Estimated by a model fitted to DFT

rock-salt MgO, S atom occupying an O site paired with Zn substituting for Mg
functional: surrogate HSE06
remark: shallow levels aren't counted
+2/+1 level relative to the VBM: 0.32 eV

3C-SiC (space group F-43m), Ge on Si's site next to Sc on C's site
functional: ML-estimated HSE06
binding energy (positive if they attract) (Ge_Si(0) + Sc_C(+2) → Ge_Si–Sc_C(+2)): 0.26 eV

germanium, Hf_int in charge state +2
functional: ML-estimated r2SCAN
long-range migration barrier: 1.46 eV

silicon, Ni_i defect adjacent to substitutional Pd on the Si site
functional: estimated HSE06
remark: shallow levels aren't counted
transition level for 0/-1 relative to the VBM: 0.83 eV

α-Al2O3, Be_Al substitutional defect next to substitutional Be on the Al site
functional: ML-estimated HSE06
fixed-charge binding energy for Be_Al(0) + Be_Al(0) → Be_Al–Be_Al(0): 0.83 eV

wurtzite AlN (space group P63mc), La at an Al site paired with Na substituting for Al
functional: ML-predicted HSE06
neutral-state association energy: 0.57 eV

quartz-type GeO2, extra H atom between lattice sites in the first coordination shell of Sc occupying one Ge site
functional: ML-HSE06
binding energy (positive if they attract) (between neutral defects): 4.98 eV

monoclinic HfO2, complex of substitutional Cd on the Hf sublattice and a F interstitial
functional: estimated HSE06
charge-neutral pair binding energy: 1.12 eV

2H-WS2, Ga-on-W substitution as a nearest neighbour of Ga substituting for W
functional: ML-HSE06
neutral binding energy: 0.24 eV

LaAlO3 (space group R-3c), migration of interstitial Ge, rhombohedral, charge +4
functional: ML-predicted r2SCAN
kinetic barrier to long-range diffusion: 1.84 eV

tetragonal ZrO2, Mg(Zr) diffusing via V(Zr) in charge state -6
functional: ML-estimated HSE06
migration barrier: 2.67 eV

WSe2 (space group P63/mmc), Te on interstitial sites in charge state 0, bulk 2H
functional: estimated HSE06
migration barrier: 1.21 eV